Approximate values: calculated results with some random noise added.

At the approximate HSE level, the charge-state transition level (2+/4+) under the CBM for a pair made of a C dopant on an O site and a S dopant on an O site (C_O–S_O) in β-Ga₂O₃ (remark: C_O–S_O(+4) may not be converged; the host may rearrange around C_O–S_O(+4)) is about 2.40 eV.
Turning to a pair made of a Cu dopant on a Ga site and Li at an interstitial site (Cu_Ga–Liᵢ) in cubic GaAs, the approximate HSE charge-state transition level (1-/0) under the CBM amounts to 1.27 eV.
Evaluating the charge-state transition level (3+/4+) under the CBM for a pair made of an Al dopant on an In site and a N dopant on an O site (Al_In–N_O) in bixbyite In₂O₃ (remark: the host may rearrange around Al_In–N_O(+4); the host may rearrange around Al_In–N_O(+3)) with approximate HSE gives 1.7 eV.
Modelling C on O's site next to interstitial Cu in monoclinic HfO2 (P21/c) (remark: the host may rearrange around C_O–Cu_i(+4); a level of C_O–Cu_i may be missing) with approximate HSE, one finds that the charge-state transition level (0/4+) under the CBM is about 3.0 eV.
The entry for a pair made of antisite C on the Si sublattice and antisite C on the Si sublattice (C_Si–C_Si) in 4H-SiC records the approximate HSE charge-state transition level (0/1+) under the CBM as 3.11 eV.
The short answer is that the approximate HSE charge-state transition level (2-/1-) under the CBM for a pair made of a N dopant on an O site and a Zn dopant on a Ga site (N_O–Zn_Ga) in monoclinic Ga₂O₃ is about 0.8 eV.
When a pair made of antisite As on the B sublattice and H at an interstitial site (As_B–Hᵢ) in cubic BAs (F4̄3m, cubic) is treated with approximate HSE, the charge-state transition level (1-/0) under the CBM is 0.06 eV.
If you need the charge-state transition level (2-/0) under the CBM for Si on Hf's site next to interstitial O in monoclinic HfO2 (P21/c), approximate HSE gives about 3.3 eV.
The short answer is that the approximate HSE charge-state transition level (0/1+) under the CBM for F on O's site next to a vacancy of O in rutile GeO2 (P42/mnm) is -0.13 eV.
Q: What is the approximate HSE charge-state transition level (1-/0) under the CBM for Al on Zr's site next to Hf on Zr's site in monoclinic ZrO2 (P21/c)? A: about 4.28 eV.
For a system consisting of a pair made of a N dopant on an O site and a Si dopant on a Hf site (N_O–Si_Hf) in monoclinic HfO₂ (remark: some electrons of N_O–Si_Hf(-2) may be the host's own; some electrons of N_O–Si_Hf(-3) may be the host's own), the approximate HSE charge-state transition level (3-/2-) under the CBM is about 0.2 eV.
If approximate HSE is used for a pair made of an In dopant on a Ga site and a native O interstitial (In_Ga–Oᵢ) in monoclinic Ga₂O₃, the resulting charge-state transition level (2-/0) under the CBM is about 0.9 eV.
The predicted charge-state transition level (0/1+) under the CBM for a native O interstitial (Oᵢ) in ZnGaInO₄ (P2/m, monoclinic, chemically ordered alloy), using approximate HSE, is 1.95 eV.
